Machine-learning estimates, not calculations

Task: estimate the ML-HSE06 hybrid DFT result for a nearest-neighbor Cl(N)–Ge(Ga) pair in wurtzite GaN (remark: shallow levels aren't counted).
Answer: (+3/+1) defect level above the top of the valence band 2.09 eV

Task: estimate the ML-estimated HSE06 hybrid DFT result for Zr on Hf's site next to interstitial Ni in monoclinic HfO2 (P21/c) (remark: shallow levels aren't counted).
Answer: (0/−1) defect level above the top of the valence band 5.2 eV

Task: estimate the ML-estimated HSE06 hybrid DFT result for a nearest-neighbor As(Ga)–Be(Ga) pair in zinc-blende GaAs (F-43m) (remark: shallow levels aren't counted).
Answer: (0/−1) defect level above the top of the valence band 1.09 eV

Task: estimate the estimated HSE06 hybrid DFT result for a nearest-neighbor Re(Hf)–Si(Zr) pair in HfZrO4 (Pc) (atomically ordered alloy) (remark: shallow levels aren't counted).
Answer: (0/−1) defect level above the top of the valence band 4.55 eV

Q: What does estimated HSE06 hybrid DFT give for a nearest-neighbor S(O)–Sc(Al) pair in theta-Al2O3 (remark: shallow levels aren't counted)?
A: The (+1/0) defect level above the top of the valence band is 1.45 eV.

Q: What does ML-HSE06 hybrid DFT give for a nearest-neighbor Ge(Zr)–Be(i) pair in m-ZrO2 (remark: shallow levels aren't counted)?
A: The (+2/0) defect level above the top of the valence band is 3.11 eV.

Q: What does ML-estimated HSE06 hybrid DFT give for a nearest-neighbor Cl(O)–In(Ge) pair in argutite (GeO2) (remark: shallow levels aren't counted)?
A: The (+1/0) defect level above the top of the valence band is 0.08 eV.